A fitted model's guesses for possibly hypothetical materials (not simulated directly)

Calculations on Tb4GaTc6Ag in C2/m, No. 12 with ML-r²SCAN yield a universal anisotropic index of 0.8.
Calculations on the oxygen self-interstitial (O_i) in Ac6HfO8(PO4)2 in C2, No. 5 with ML-r²SCAN with HSE06 band edges (remark: further charges may be stable) yield an E_c − ε(1-/0) of 3.5 eV.
With ML-r²SCAN+U, we obtain for Li4Mn3O7 in P-1 an estimated minimum vertical gap between the valence and conduction bands of 1.6 eV.
With ML-r²SCAN, we obtain for CsK2Lu(PO4)2 in P-3m1, No. 164 a first moment of the normalized phonon density of states of 396 cm⁻¹.
Calculations on VMo2B4 in Immm, No. 71 with ML-r²SCAN yield a charge-current spin polarization P_j of -15 %.
Calculations on MoSn6Cu in P4/mmm, No. 123 with ML-r²SCAN yield a volume scaling exponent of the magnetic moment of 4.2.
With ML-r²SCAN, we obtain for CaCuIn2 in Cmcm, No. 63 a reflectivity for light of wavelength 633 nm of 57 %.
Calculations on V3Fe3Co7 in R-3m, No. 166 with ML-r²SCAN yield an estimated electronic band gap E_g with SOC included of 0.0 eV.
With ML-r²SCAN+rVV10, we obtain for melt-quenched amorphous Se0.85As0.09S0.06 (remark: a learned potential made the glass) an average distance between bonded atoms of 2.36 Å.
With ML-r²SCAN, we obtain for Hf5Nb in Cmmm, No. 65 an interband contribution to ε_2 at 1.25 eV of 28.
Calculations on silicon on the aluminum site (Si_Al) in CuZn2AlTe4 in I-42m, No. 121 (optimal growth conditions for forming the defect) with ML-r²SCAN+rVV10 with HSE06 band edges (remark: further charges may be stable) yield an E_f(q = 0, E_F = E_VBM) of 1.4 eV.
Calculations on Li2B2S5 in Cmcm, No. 63 with ML-r²SCAN shifted to the HSE06 gap yield an α_direct at λ = 589 nm of 0 per μm.